Output of a DFT surrogate for real and hypothetical materials (not calculations).

We ran ML-r2SCAN+rVV10 on tin antimonide (SnSb) (Fm-3m) and found that its plasma frequency is 9.10 eV.

We ran ML-r²SCAN on La<sub>6</sub>DyZn<sub>13</sub>Pd<sub>3</sub>Au<sub>7</sub> (P2) and found that its electron-phonon resistivity at 300 K is 66 uOhm cm.

We ran ML-r2SCAN with hybrid band edges on GaN covered by a-Si<sub>0.9</sub>Ge<sub>0.1</sub>O<sub>2</sub> (remark: a learned potential made the glass; this method failed a lab check) and found that its conduction band offset ΔE<sub>c</sub> (positive if lower in GaN) is 3.43 eV.

We ran ML-r2SCAN+rVV10 with HSE06 band edges on Fm-3m Pd(110) on Fm-3m PbSe(100) (remark: this method failed a lab check) and found that its n-type SBH is 0.05 eV.